# Output of a DFT surrogate for real and hypothetical materials (not first-principles results)

According to ML-r²SCAN+rVV10, Y$_{2}$GeTe$_{4}$ (Fd-3m) has a vibrational Helmholtz energy A$_{vib}$ at 50 K of 18.1 meV/atom.
At the ML-r²SCAN with spin–orbit coupling level, KHgRhF$_{6}$ (P312) shows a valence-band spin splitting Δ$_{v}$ of 50.48 meV.